Formula  Method  Grain-boundary segregation free energy ΔG_seg [eV]
Br solute in Ni at 600 K  ML-DFT (r2SCAN)  -1.3
Cu solute in Au at 500 K  ML-DFT (r2SCAN)  -0.1
Tl in Cu at 450 K  ML-DFT (r2SCAN)  -0.8
Tc solute in W at 650 K  ML-DFT (r2SCAN)  -0.6
Cr-doped hcp-Co at 600 K  ML-DFT (r2SCAN)  -0.2
Se in Cu at 750 K  ML-DFT (r2SCAN)  -0.8
Br in Cu at 550 K  ML-DFT (r2SCAN)  -1.1
Sn solute in Ag at 400 K  ML-DFT (r2SCAN)  -0.2
Pd solute in Al at 900 K  ML-DFT (r2SCAN)  -0.4
Ta in Ti at 550 K  ML-DFT (r2SCAN)  -0.2
Li solute in Ta at 900 K  ML-DFT (r2SCAN)  -0.9
Cd solute in Ir at 600 K  ML-DFT (r2SCAN)  -0.8
Mn solute in Ta at 700 K  ML-DFT (r2SCAN)  -0.7
La in Ni at 700 K  ML-DFT (r2SCAN)  -2.2
Ti solute in Cu at 800 K  ML-DFT (r2SCAN)  -0.4
Cl solute in Au at 700 K  ML-DFT (r2SCAN)  -0.5